Rough figures, taken from calculations and perturbed at random

{"formula": "hafnon, HfSiO4", "case": "nearest-neighbour configuration of a vacancy on the O sublattice and the Hf vacancy", "xc": "approximate HSE06", "charge transition level (0/-2) below the conduction band minimum [eV]": 5.91}
{"formula": "Hf0.5Zr0.5O2 in hafnia's polar orthorhombic form, with Hf and Zr in alternate (001) planes", "case": "complex of aluminum in place of one zirconium atom and a La_Hf substitution", "xc": "approximate HSE06", "remark": "the host may rearrange around Al_Zr–La_Hf(0)", "0/-2 level below the conduction band minimum [eV]": 4.34}
{"formula": "rock-salt MgO", "case": "B_Mg-N_O pair", "xc": "approximate HSE06", "remark": "B_Mg–N_O(+4) has rearranged away from the named sites; B_Mg–N_O(+4) may not be converged", "charge transition level (+4/0) below the conduction band minimum [eV]": 5.1}